Estimated by a model fitted to DFT

At the surrogate r2SCAN level, diffusion of interstitial tellurium in monoclinic zirconium oxide (+6 charge state) shows a migration barrier of 2.6 eV.

At the surrogate HSE06 level, the complex formed by gallium-site hafnium and gallium-site indium (HfGa–InGa) in wurtzite gallium(III) nitride shows an E_bind (Fermi level at the valence band maximum, positive means attraction) of 0.02 eV.

According to ML-predicted HSE06, the complex formed by zinc-site zirconium and a sulfur monovacancy (ZrZn–VS) in zinc blende ZnS (F-43m) (remark: shallow levels aren't counted) has a (4+/2+) thermodynamic transition level above the valence band edge of 0.49 eV.

At the surrogate HSE06 level, Ga on Zn's site next to Sn on Zn's site in InGaZnO4 (P2/m) (an ordered alloy) shows an E_bind ((Ga_Zn-Sn_Zn)^2+ formed from Ga_Zn^+ + Sn_Zn^+, positive means attraction) of -0.38 eV.